Estimated by a model fitted to DFT

Crystal & Functional & Remark & Result \\
\hline
hexagonal WC(10$\bar{1}$0) on grossite CaAl$_4$O$_7$(100) & estimated r²SCAN+rVV10 & this method failed a lab check: work of separation & ideal work of separation (W$_{sep}$) 1 J/m^2 \\
P4/mmm FePt(100) on P21/c MoO2(100) & estimated r²SCAN+rVV10 & - & ideal work of separation (W$_{sep}$) 2.2 J/m^2 \\
Pnnm NiSb2(010) on Fm-3m LiI(100) & estimated r²SCAN+rVV10 & this method failed a lab check: work of separation & ideal work of separation (W$_{sep}$) 0.2 J/m^2 \\
trigonal Ho$_2$O$_2$Se(01$\bar{1}$1) on cubic KCl(110) & estimated r²SCAN+rVV10 & - & ideal work of separation (W$_{sep}$) 0.4 J/m^2 \\
α-W(100) on fcc Ac(100) & estimated r²SCAN+rVV10 & - & ideal work of separation (W$_{sep}$) 2.7 J/m^2 \\
Cu(001) on top of Zr-terminated SrZrO$_3$(101) (orthorhombic perovskite type) & estimated r²SCAN+rVV10 & this method failed a lab check: a work of adhesion's change between two substrates & separation work 1.3 J/m^2 \\
cubic NiMnSb (110)/cubic Cs₂PtCl₆ (110) junction & estimated r²SCAN+rVV10 & this method failed a lab check: work of separation & ideal work of separation (W$_{sep}$) 0.9 J/m^2 \\
Zr(0001) on top of OsB$_2$(210) (ruthenium diboride type) & estimated r²SCAN+rVV10 & this method has passed no lab check, and failed one on pairs that react & separation work 4.7 J/m^2 \\